# Approximate values from a learned model for real and hypothetical materials

- TiPt8 on AlSb(001): ML-r²SCAN interfacial energy per unit area (γ_int) -1.2 J/m^2
- Zr3Si2 on β-Ga2O3(100): ML-r²SCAN interfacial energy per unit area (γ_int) -2.4 J/m^2
- NbGa3 on Si(001), with H segregation: ML-r²SCAN interfacial energy per unit area (γ_int) 1.1 J/m^2
- Nb3Ir on Si(110): ML-r²SCAN interfacial energy per unit area (γ_int) 0.4 J/m^2
- Zr3Ir on 6H-SiC(000-1): ML-r²SCAN interfacial energy per unit area (γ_int) 0.6 J/m^2
- WP2 on AlN(10-10): ML-r²SCAN interfacial energy per unit area (γ_int) 2.5 J/m^2
- RhAs on c-BN(110): ML-r²SCAN interfacial energy per unit area (γ_int) 3.7 J/m^2
- Nb3Sn on AlSb(001): ML-r²SCAN interfacial energy per unit area (γ_int) 0.8 J/m^2
- PdGe on 4H-SiC(0001): ML-r²SCAN interfacial energy per unit area (γ_int) 1.6 J/m^2
- PdTe2 on diamond(110): ML-r²SCAN interfacial energy per unit area (γ_int) 4.2 J/m^2
- Hf2Ga3 on ZnO(0001): ML-r²SCAN interfacial energy per unit area (γ_int) -2.8 J/m^2
- C49-TiSi2 on H-terminated diamond(001): ML-r²SCAN interfacial energy per unit area (γ_int) 1.7 J/m^2
- PdSn on 4H-SiC(0001): ML-r²SCAN interfacial energy per unit area (γ_int) 1.7 J/m^2
- YH2 on In2AsP(110): ML-r²SCAN interfacial energy per unit area (γ_int) -0.4 J/m^2
- ScAg on GaN(0001): ML-r²SCAN interfacial energy per unit area (γ_int) -0.6 J/m^2
- C49-TiSi2 on AlGaSb2(001): ML-r²SCAN interfacial energy per unit area (γ_int) 1.1 J/m^2
- BeAu on Ge(001): ML-r²SCAN interfacial energy per unit area (γ_int) 0.9 J/m^2
- Zr3Si2 on O-terminated diamond(110): ML-r²SCAN interfacial energy per unit area (γ_int) -3.5 J/m^2
- Cr3Ga on In2AsP(110): ML-r²SCAN interfacial energy per unit area (γ_int) 1.5 J/m^2
- IrO2 on ZnS(001): ML-r²SCAN interfacial energy per unit area (γ_int) 0.1 J/m^2
- ErS on ZnSe(001): ML-r²SCAN interfacial energy per unit area (γ_int) -0.7 J/m^2
- Pd5In3 on GaAs(110): ML-r²SCAN interfacial energy per unit area (γ_int) 0.8 J/m^2
- Zr3Au on GaAs(001): ML-r²SCAN interfacial energy per unit area (γ_int) -0.5 J/m^2
- Sc5Si3 on Si(111), with Er segregation: ML-r²SCAN interfacial energy per unit area (γ_int) 0.2 J/m^2